Estimates from a network trained on simulations for possibly hypothetical materials.

ML-r²SCAN run on CaSc2Au4Mg (space group #166) finished: formation enthalpy = -0.78 eV/atom